BiHf on amorphous HfSiO4 with 2 O/nm² between them by ML-DFT-r2SCAN (remark: a learned potential made the glass) -> rigid work of separation 1.36 J/m^2
crystalline HfTl on a-HfO2, with 4.5 interfacial O atoms per nm² by ML-DFT-r2SCAN (remark: a learned potential made the glass) -> rigid work of separation 3.68 J/m^2